Surrogate-model predictions

Pm-3m HoTl(110) on P63/mmc YCuO2(10-10)
functional: estimated r2SCAN+rVV10
remark: this method failed a lab check: work of separation
work of separation: 1.52 J/m²

Pd(110) (Fm-3m) deposited on RbLaS2(0001) (R-3m)
functional: estimated r2SCAN+rVV10
remark: this method failed a lab check: work of separation
work of separation: 0.35 J/m²

NbTe$_{2}$(20$\bar{1}$)/Au(111) interface
functional: estimated r2SCAN+rVV10
work of separation: 0.93 J/m²

Pt(111) deposited on Nb$_{2}$O$_{5}$(110)
functional: estimated r2SCAN+rVV10
remark: this method failed a lab check: a work of adhesion's change between two substrates
work of separation: 1.11 J/m²